Estimates from a network trained on simulations for known or invented materials (not calculations)

| formula | space group | theory | C33 [GPa] |
|---|---|---|---|
| Ba3 Bi4 Hg3 | I-43d, No. 220 | ML-r²SCAN+rVV10 | 58 |
| Dy5 In4 Ni2 | Pbam, No. 55 | ML-r²SCAN | 106 |
| F1 Rh3 Ta2 | P4/mmm, No. 123 | ML-r²SCAN | 256 |
| Ca4 Cu1 In3 | Pmm2, No. 25 | ML-r²SCAN | 57 |
| Y3Cd6Cu4Sn4Pd8 | Pmmm | ML-r²SCAN | 158 |
| Pd1 Rh3 Sb12 | R-3, No. 148 | ML-r²SCAN | 162 |
| Gd2 Ni12 P7 | Pm, No. 6 | ML-r²SCAN | 276 |
| C15H16AuN3Ge3S | P-1, No. 2 | ML-r²SCAN+rVV10 | 22 |